Estimates, from a fitted model

Each compound, then its ML-estimated band-gap energy [electronvolts]
Na₂PdSnSe₄ is 1.31
PbSeS is 0.81
B0.9Al0.1AsO4 is 5.82
RbErSe₀.₀₆S₁.₉₄ is 3.79
BS₀.₉₂O₀.₀₈ is 3.11
Tl₀.₀₅Cs₀.₉₅Cl is 6.94
Cs₁.₇Na₀.₃GeF₆ is 8.27
Ca₀.₀₅Fe₁.₉₅O₃ is 2.13
Dy₃FeS₆ is 1.22
CuHgSbS3 is 1.34
RbNa₂As is 0.78
Zn2MoSO7 is 4.35
SiGeS₃ is 2.71
K₂In₂SiS₆ is 3.26
TeCl₅ is 2.62
CsErGeSe4 is 2.21